Estimated by a model fitted to DFT

Nb4N5 (001) [I4/m] covered by Cu15Si4 (100) [I-43d]
functional: ML-predicted r2SCAN+rVV10
work of interfacial separation: 2 J/m^2

PbSe (100) [Fm-3m] covered by RuAs2 (101) [Pnnm]
functional: ML-predicted r2SCAN+rVV10
work of interfacial separation: 1.1 J/m^2

AsS2 (100) [P2_1] covered by Ru (10-10) [P6_3/mmc]
functional: ML-predicted r2SCAN+rVV10
remark: this method failed a lab check: work of separation
work of interfacial separation: 3.3 J/m^2

Pm-3m SrTiO3(100) on F-43m CdSe(100)
functional: ML-predicted r2SCAN+rVV10
work of interfacial separation: 0.7 J/m^2

ZrTe3 (001) [P2_1/m] covered by Ir2Si (100) [Pnma]
functional: ML-predicted r2SCAN+rVV10
work of interfacial separation: 1.9 J/m^2

SrSe (100) [Fm-3m] covered by Zr9S2 (001) [I4_1/amd]
functional: ML-predicted r2SCAN+rVV10
remark: this method failed a lab check: work of separation
work of interfacial separation: 1.1 J/m^2

C2/m MgV2O6(10-1) on Fm-3m TbN(100)
functional: ML-predicted r2SCAN+rVV10
work of interfacial separation: 1.5 J/m^2

Y5Si3 (10-10) [P6_3/mcm] covered by Na (110) [Im-3m]
functional: ML-predicted r2SCAN+rVV10
work of interfacial separation: 1 J/m^2

Ta3AlC2 (0001) [P6_3/mmc] covered by Sc5Ge3 (0001) [P6_3/mcm]
functional: ML-predicted r2SCAN+rVV10
work of interfacial separation: 3.6 J/m^2

SrCl2 (111) [Fm-3m] covered by SeO2 (100) [P4_2/mbc]
functional: ML-predicted r2SCAN+rVV10
work of interfacial separation: 0.4 J/m^2

InSe (0001) [R3m] covered by KLaTe2 (0001) [R-3m]
functional: ML-predicted r2SCAN+rVV10
work of interfacial separation: 0.2 J/m^2

Zn2SnO4 (010) [Imma] [spinel (110)] covered by BaAg5 (10-10) [P6/mmm]
functional: ML-predicted r2SCAN+rVV10
remark: this method failed a lab check: work of separation
work of interfacial separation: 2.4 J/m^2

Mg3NF3 (100) [Pm-3m] covered by Ni3S2 (10-11) [R32]
functional: ML-predicted r2SCAN+rVV10
remark: this method failed a lab check: work of separation
work of interfacial separation: 1.4 J/m^2

CaO (100) [Fm-3m] covered by YPtSb (100) [F-43m]
functional: ML-predicted r2SCAN+rVV10
work of interfacial separation: 0.8 J/m^2

R-3m HgIn(10-14) on P63/mmc NiAs(10-10)
functional: ML-predicted r2SCAN+rVV10
work of interfacial separation: 1.5 J/m^2

Mo3B2 (110) [P4/mbm] covered by NbAs (103) [I4_1md]
functional: ML-predicted r2SCAN+rVV10
work of interfacial separation: 3.6 J/m^2

Y2GeO5 (20-1) [C2/c] covered by MoSi2 (101) [I4/mmm]
functional: ML-predicted r2SCAN+rVV10
remark: this method failed a lab check: work of separation
work of interfacial separation: 1.4 J/m^2

Na (110) [Im-3m] covered by ScPd3 (100) [Pm-3m]
functional: ML-predicted r2SCAN+rVV10
work of interfacial separation: 1.7 J/m^2

W (110) [Im-3m] covered by ScTe (10-10) [P6_3/mmc]
functional: ML-predicted r2SCAN+rVV10
work of interfacial separation: 1.5 J/m^2

MoO2 (101) [P4_2/mnm] covered by Ni3C (01-12) [R-3c]
functional: ML-predicted r2SCAN+rVV10
work of interfacial separation: 2.4 J/m^2

GaN (110) [F-43m] covered by SiC (100) [F-43m]
functional: ML-predicted r2SCAN+rVV10
work of interfacial separation: 3 J/m^2

W (100) [Im-3m] covered by Yb (110) [Fm-3m]
functional: ML-predicted r2SCAN+rVV10
work of interfacial separation: 2.3 J/m^2

V (110) [Im-3m] covered by Sr (10-11) [P6_3/mmc]
functional: ML-predicted r2SCAN+rVV10
work of interfacial separation: 1.8 J/m^2

TaN (10-10) [P-62m] covered by Cu (110) [Fm-3m]
functional: ML-predicted r2SCAN+rVV10
work of interfacial separation: 3.3 J/m^2